Approximate values from a learned model (not first-principles results).

ML-r²SCAN predicts that RbOCN [R3m, #160] has a predicted band gap of 4.92 eV.
ML-r2SCAN+rVV10 predicts that InAlGe2Se2 [R3m] has a predicted band gap of 0.83 eV.
ML-r2SCAN+rVV10 gives CsAlSe<sub>2</sub> [C2/c, #15] a predicted band gap of 3.42 eV.
ML-r²SCAN gives YRuGa5 [P4/mmm] a predicted band gap of 0.00 eV.